According to ML-r²SCAN, hexagonal In<sub>5</sub>Sb [P-62m] has a CIE 1976 lightness of 95.2.

At the ML-r2SCAN+rVV10 shifted to the HSE06 gap level, monoclinic Ag<sub>2</sub>Cl<sub>4</sub>H<sub>16</sub>N<sub>2</sub>Si<sub>6</sub> [P2<sub>1</sub>/c] shows an ideal solar cell efficiency for a 0.5 μm thick absorber with direct absorption only of 0.0 %.

At the ML-HSE06 level, CrSiMoSO11 [P21/m] shows an estimated minimum direct band gap of 3.40 eV.

According to ML-r²SCAN, SrPt [Pm-3m] has a F<sub>vib</sub>(1000 K) of -575 meV/atom.

At the ML-r²SCAN level, rhombohedral Au<sub>3</sub>Ba<sub>6</sub>Ir<sub>2</sub>La<sub>6</sub>Sn<sub>48</sub> [R3m] shows a maximum plasma frequency of 2.32 eV.

According to ML-r2SCAN+U, Mg2Ti3ZnTe3O18 [P312] (at 300 K) has a v<sub>median</sub> of heat-carrying phonons of 3.39 km s⁻¹.

At the ML-r²SCAN level, monoclinic Ga<sub>6</sub>NiYYb<sub>3</sub> [C2] shows a width of the photon-energy range with hyperbolic dispersion of 0.000 eV.

According to ML-r²SCAN, hexagonal Rh<sub>3</sub>SiZr<sub>2</sub> [P6<sub>3</sub>/mmc] has a daylight transmittance of a 10 nm film of 16.8 %.

At the ML-r2SCAN shifted to the HSE06 gap level, tetragonal Ga<sub>6</sub>GeMgP<sub>8</sub> [I-42m] shows a long-wavelength refractive index of 2.98.

At the ML-r²SCAN level, tetragonal Bi<sub>2</sub>SnZr<sub>5</sub> [I4/mcm] shows a g(E<sub>F</sub>) of 0.702 per eV per atom.

According to ML-r²SCAN, orthorhombic Ga<sub>2</sub>GeS<sub>4</sub> [Cccm] has a zero-point vibrational energy (ZPVE) of 37.7 meV/atom.

According to ML-r²SCAN, monoclinic Cu<sub>4</sub>Pt<sub>2</sub>Sr<sub>3</sub> [C2/m] has a reflectance at 633 nm of 44.1 %.

According to ML-r2SCAN + spin-orbit coupling, monoclinic As<sub>6</sub>B<sub>4</sub>H<sub>6</sub>O<sub>33</sub>Sr<sub>9</sub> [C2/c] has a magnitude of the valence-band spin splitting of 0.00 meV.

According to ML-r²SCAN, monoclinic Mn<sub>7</sub>O<sub>20</sub>PbZn<sub>12</sub> [P2] (at a temperature of 300 K) has a lattice thermal conductivity κ<sub>l</sub> in the c direction of 7.1 W/m·K.

At the ML-r2SCAN+rVV10 shifted to the HSE06 gap level, C15H16ClI3O4 [P-1] shows an Abbe coefficient of 15.8.

At the ML-r2SCAN+rVV10 level, tetragonal AgAlCd<sub>2</sub>Te<sub>4</sub>(101) surface [I-42m] shows an estimated E<sub>g</sub>,surf of 1.39 eV.

At the ML-r²SCAN level, rhombohedral CaGa<sub>2</sub>Sb<sub>2</sub>Se<sub>7</sub> [R32] shows a F<sub>vib</sub>(600 K) of -200 meV/atom.

According to ML-r²SCAN, monoclinic Ca<sub>3</sub>In<sub>4</sub>Ru<sub>2</sub> [C2/m] has a reflectance at 650 nm of 55.0 %.

At the ML-r²SCAN level, Sr3ZrSe5 [C2/c] (at 300 K) shows a four-phonon scattering as a percentage of all scattering of heat-carrying phonons of 8.9.

At the ML-r²SCAN level, orthorhombic AlPdTb shows an imaginary dielectric function ε<sub>2</sub> (interband only) at 2 eV of 18.4.

At the ML-r2SCAN+U level, tetragonal CsMg<sub>2</sub>O<sub>4</sub> [I4<sub>1</sub>/amd] (at a temperature of 300 K) shows a constant-volume volumetric heat capacity ρc_v of 2.14 MJ/(m³ K).

At the ML-r²SCAN level, CaMn3C2 [Amm2] shows an imaginary part of the relative permittivity at 633 nm of 14.4.

According to ML-r²SCAN, Mg24Zr8Mn6Cu3Pt24 [Cm] has a Poisson's ratio ν of 0.318.

According to ML-r²SCAN, Li2Cu2O3 [I41/amd] has a splitting between the top valence band and the next same-spin band of 0.006 eV.